Learned estimates of DFT results for materials that may not exist (not calculations)

When CsCuAl2Hf4S8 (P-3m1) is calculated with ML-r2SCAN meta-GGA, the shear modulus is 28.3 GPa.
We ran ML-r2SCAN meta-GGA on monoclinic TiTa2Te4 (C2/m) and found that its shear modulus is 42.4 GPa.